Values estimated by a neural network for known or invented materials.

Y$_3$SiN$_4$F [No. 62] / ML-r2SCAN / hole mass: 1.19 m_e